amorphous As28Ge16Si9Se29S18 was studied in ML-DFT-HSE06 (remark: a learned potential made the glass), where its predicted energy gap excluding band tails equals 2.2 eV.
P-42m AgIn5Se8(001) on I-42m Ag2BaGeS4(001) was studied in ML-r2SCAN+rVV10 with HSE06 band edges, where its valence band offset Ev(AgIn₅Se₈) − Ev(Ag₂BaGeS₄) equals -0.7 eV.
Li₂Ti₇TlC₇ (space group No. 194) was studied in ML-DFT-r2SCAN, where its predicted energy gap equals 0.0 eV.
Within ML-DFT-r2SCAN, the (110) CaZrGeO₅ surface (space group No. 2) is found to have an ionization potential (IP) of 6.8 eV.
Within ML-DD-r2SCANH, Sr7ZrSi6O21 (space group R-3) is found to have a predicted energy gap of 8.1 eV.
Within ML-DFT-r2SCAN, the (110) Ba₂LuGaSe₅ surface (space group No. 36) is found to have an ionization potential (IP) of 5.0 eV.
Within ML-DFT-r2SCAN, MgTaVC3 (space group C2/m) is found to have a G-modulus of 157 GPa.
Within ML-DFT-r2SCAN, K2LiAg5Se6 (space group P-4m2) is found to have a bulk modulus K of 41 GPa.
Within ML-r2SCAN+rVV10, monolayer tin diselenide/ruthenium(10-11) is found to have an unrelaxed work of separation W_sep of 6.0 J/m2.
Within an ML model of a learned potential, a-Se-As-Ge (39 at.% As and 13 at.% Ge, balance Se) is found to have a mass density (ρ) of 4.2 g/cm³.
Pnma ZrPtGe(001) on I-4 ZnIn2Se4(100) was studied in ML-r2SCAN+rVV10 (remark: this method failed a lab check), where its interface separation energy equals 1.5 J/m2.
Within ML-DFT-HSE06, FeNiF₅ (space group No. 15) is found to have a clamped-ion dielectric permittivity ε(∞) of 2.5.
Within ML-DFT-r2SCAN, CsGa3Ge2F18 (space group P-3m1) is found to have an E_f of -2.8 eV per atom.
the Mo(Se) alloy at 500 K was studied in ML-DFT-r2SCAN, where its free energy of grain boundary segregation equals -1.5 eV.
Within ML-r2SCAN with HSE06 band edges, an oxygen-on-zinc antisite (OZn) in ZnGa₂SiO₆ (space group No. 10) (in the growth that favours it most) (remark: further charges may be stable) is found to have a formation energy with the Fermi level at midgap of 3.9 eV.
Ca15Mg5Au16 (space group Amm2) was studied in ML-DFT-r2SCAN, where its E_f equals -0.7 eV per atom.